Rough figures, taken from calculations and perturbed at random.

For C_O–Si_Ga in beta-Ga2O3 (#12), the complex binding energy for neutral defects (energy released on pairing) expected from approximate DFT-HSE06 is 0.99 eV.
The approximate DFT-HSE06 prediction for the complex binding energy for B_Be⁻¹ + B_Be⁰ ⇌ (B_Be-B_Be)⁻¹ (energy released on pairing) of B_Be–B_Be in wurtzite BeO (#186) is 2.70 eV.
Approximate DFT-r2SCAN | N replacing As at the interface between Al0.25Ga0.75As and the GaAs(001) substrate (impurity sheet density 1.56×10¹⁴ cm⁻²) | partitioning energy (bulk Al0.25Ga0.75As minus bulk GaAs) | -0.33 eV
Applied to InP/In0.1875Al0.5625Ga0.25As on InP(001), approximate HSE06 with spin–orbit coupling gives the conduction band lineup (In0.1875Al0.5625Ga0.25As measured from InP) as about 0.20 eV.
In this work, the conduction band lineup (β-Al0.5Ga1.5O3 measured from β-Al1.25Ga0.75O3) for β-Al1.25Ga0.75O3/β-Al0.5Ga1.5O3 on β-Al1.25Ga0.75O3(001) at the approximate dielectric-dependent hybrid with spin–orbit coupling level is -0.91 eV.
The approximate DFT-HSE06 complex binding energy for neutral defects (energy released on pairing) for Na_Zn–V_O in wurtzite OZn (remark: a level of Na_Zn may be missing) is 2.7 eV.
The approximate DFT-r2SCAN value of the max. E_TS over solute jumps for diffusion of the Cl_O-V_O complex in zircon-type HfO4Si (#141, triply positive) is 3.46 eV.
Turning to C_O–Y_Al in alpha-Al2O3, the approximate DFT-HSE06 trap level E_t − E_v (0/+1) amounts to 3.84 eV.
Checked the approximate DFT-HSE06 max. E_TS over solute jumps for Si migration by the vacancy mechanism in La2O3 (P-3m1, hexagonal, on La's site, paired with a vacancy of La, charge -2) (remark: The lowest form's or the saddle's largest moves, in the smaller cell and then in HSE06, add up to over 0.8 Å, so HSE06's value is less sure) and got 2.1 eV.
